These calculated values have been blurred a little, so none is exact

At the approximate HSE06 level, the C-on-O substitution in the first coordination shell of Hf occupying one Zr site in monoclinic ZrO2 shows an energy of the +1/-2 transition above the valence band top of 2.63 eV.

At the approximate HSE06 level, S on the O site next to a Sn_Hf substitution in monoclinic HfO2 (P21/c) (remark: the host may rearrange around S_O–Sn_Hf(+6); S_O–Sn_Hf(+6) may not be converged; the host may rearrange around S_O(+6); S_O(+6) may not be converged; a level of S_O–Sn_Hf may be missing) shows a defect-pair binding energy for S_O(+6) + Sn_Hf(0) → S_O–Sn_Hf(+6) of -0.15 eV.